Output of a DFT surrogate (not simulated directly)

Formula & Symmetry & Method & Optical permittivity ε$_{opt}$ \\
\hline
Na2RbAlCl6 & Fm-3m & ML-hybrid DFT (HSE06) & 2.50 \\